Estimates from a network trained on simulations for possibly hypothetical materials

With ML-r2SCAN+rVV10, we obtain for a two-layer HfOsTe₄ slab (remark: this method failed a lab check) a work of separation W_sep of 0.352 J/m².
Calculations on bilayer Cr3Te4 with ML-r2SCAN+rVV10 (remark: this method failed a lab check) yield a work of separation W_sep of 0.390 J/m².
With ML-r2SCAN+rVV10, we obtain for bilayer ZrBr (remark: this method failed a lab check) a work of separation W_sep of 0.277 J/m².
With ML-r2SCAN+rVV10, we obtain for a two-layer TcO₃H slab (remark: this method failed a lab check) a work of separation W_sep of 0.525 J/m².
With ML-r2SCAN+rVV10, we obtain for bilayer ZrTeS4 (remark: this method failed a lab check) a work of separation W_sep of 0.254 J/m².
With ML-r2SCAN+rVV10, we obtain for a two-layer TaNiTe₂ slab (remark: this method failed a lab check) a work of separation W_sep of 0.372 J/m².
Calculations on a two-layer AgTeH₃Br slab with ML-r2SCAN+rVV10 (remark: this method failed a lab check) yield a work of separation W_sep of 0.278 J/m².
Calculations on a two-layer SnCPH₃O₃ slab with ML-r2SCAN+rVV10 (remark: this method failed a lab check) yield a work of separation W_sep of 0.205 J/m².
With ML-r2SCAN+rVV10, we obtain for a two-layer CuF(OH) slab (remark: this method failed a lab check) a work of separation W_sep of 0.862 J/m².
Calculations on a two-layer SnPS₃ slab with ML-r2SCAN+rVV10 (remark: this method failed a lab check) yield a work of separation W_sep of 0.241 J/m².
Calculations on a two-layer InO(OH) slab with ML-r2SCAN+rVV10 (remark: this method failed a lab check) yield a work of separation W_sep of 0.686 J/m².
Calculations on a two-layer La₂AsI₂ slab with ML-r2SCAN+rVV10 (remark: this method failed a lab check) yield a work of separation W_sep of 0.205 J/m².